Within ML-r2SCAN+rVV10, Cmcm Y3Ge4(001) on I4/mmm Ba4Sb2O(001) (remark: this method failed a lab check) is found to have a work per unit area to separate the interface into two free surfaces of 0.9 J m-2.
the Ca-Ir compound CaIr3 in P-3m1 was studied in ML-DFT (r2SCAN), where its plasma energy ħω_p equals 3.7 eV.